Estimates for ideal, clean interfaces

Crystal	Functional	Remark	Work of separation W$_{sep}$ [J/m2]
tetragonal BaNb$_{4}$O$_{6}$(001)/trigonal Ta$_{2}$C(01-11) interface	estimated r²SCAN+rVV10	-	2.19
orthorhombic Sc$_{2}$S$_{3}$(001)/tetragonal LaCuOSe(101) interface	estimated r²SCAN+rVV10	-	0.86
cubic Nb$_{3}$Sn(111)/hexagonal Nd$_{2}$O$_{3}$(0001) interface	estimated r²SCAN+rVV10	this method failed a lab check: work of separation	1.95
I4/mmm Ca4P2O(001) on R-3m SrZrN2(10-14)	estimated r²SCAN+rVV10	-	0.72
TaN(11-20) [P-6m2]/cubic CoSi$_{2}$(111) interface	estimated r²SCAN+rVV10	-	3.13
I4/mmm TiAl3(112) on Cmcm LaRh(010)	estimated r²SCAN+rVV10	-	2.05
cubic NaCl(100)/tetragonal Ba$_{2}$CaWO$_{6}$(110) interface	estimated r²SCAN+rVV10	-	0.49
Fm-3m LuS(100) on F-43m InAs(100)	estimated r²SCAN+rVV10	this method failed a lab check: work of separation	1.11
Pm-3m Sr3BiN(100) on I41/a SrMoO4(112)	estimated r²SCAN+rVV10	-	0.86
monoclinic Pt$_{6}$Si$_{5}$(001)/rhombohedral Y$_{2}$C(0001) interface	estimated r²SCAN+rVV10	-	3.97
orthorhombic NiSi(111)/cubic C(100) interface	estimated r²SCAN+rVV10	this method failed a lab check: work of separation	6.09
monoclinic Pt$_{5}$Se$_{4}$(001)/cubic LaRu$_{2}$(110) interface	estimated r²SCAN+rVV10	-	2.76